{"formula": "MnIrBr6", "sg": "P63/mmc", "case": "(20-21) surface", "xc": "ML-DFT-PBEsol", "γ_surf [J/m²]": 0.14}